Estimates, from a fitted model

Columns: ML-estimated bandgap [eV]; ML-estimated coefficient of thermal conductivity [W/(m K)]
InV2.97Nb0.03O9: 2.51 2.77
Zn2Sn0.98Ru0.02O4: 3.23 5.9
Ba0.8Sr1.2CuTeSe6 (#225): 1.21 0.52
RbHo2Ag3Te4.7S0.3: 1.28 0.499
Mn0.9Fe0.1F2: 7.33 3.63
Ga0.85Al0.15Nb4Se8: 0.15 1.53
Ga4CdAs4S: 1.43 5.6
GaYTeO6: 4.54 6.5